ML estimates for possibly hypothetical materials (not calculations):

ML-r²SCAN+rVV10 run on Bi(0001) on KBr(001) (rock salt structure) (remark: this method failed a lab check) finished: work of separation = 0.20 J/m2